ML-r2SCAN+rVV10 gives a neutral Tl vacancy in TlPtS2 [P-6m2] a vacancy-induced change in total magnetic moment of 0.000 μB.
ML-r2SCAN gives a neutral Sn vacancy in Ti4SnBi2Ir3Rh3 [Cmcm] a vacancy-induced change in total magnetic moment of 0.004 μB.
ML-r2SCAN predicts that V_U^{×} in GaIrU [P-62m] has a vacancy-induced change in total magnetic moment of 1.793 μB.
ML-r2SCAN predicts that V_O^{×} in HgLi2O2 [Cmcm] has a vacancy-induced change in total magnetic moment of -0.006 μB.
ML-r2SCAN+rVV10 gives V_O^{×} in Ga4Ag2O7 [P-31m] a vacancy-induced change in total magnetic moment of 0.001 μB.
ML-r2SCAN gives V_O^{×} in TiMgCuO4 [Imma] a vacancy-induced change in total magnetic moment of 0.018 μB.
ML-r2SCAN+rVV10 gives V_I^{×} in C8H12I2Se [C2/c] a vacancy-induced change in total magnetic moment of 0.955 μB.
ML-r2SCAN predicts that V_N^{×} in Zn8Be4Ce3N12 [Cmmm] has a vacancy-induced change in total magnetic moment of 0.430 μB.